# Surrogate-model predictions for real and hypothetical materials

According to ML-r2SCAN meta-GGA, Pt7Cu2 (space group P-31m, #162) has a heat of formation of -0.08 eV per atom.